Estimates, from a fitted model

# ML-estimated workfunction [electronvolts]; ML-estimated ΔH_f [eV per atom]; ML-estimated bulk modulus [GPa]
Pr0.1Sr0.9B6 2.9 -0.46 162
Sc2Ni2Ge4O13 5.2 -2.3 144
HoAs12 4.6 -0.23 49.3
CuBi(SbSe3)2 (space group P-31c) 5.3 -0.25 37.8
S0.02Pt0.98 5.8 0.03 286
Ni0.96Pd0.04 5.1 -0.02 186
YbIr6 (space group Pm-3m) 4.3 -0.28 270
Sr3Pr4Ga2Rh4 2.6 -0.59 56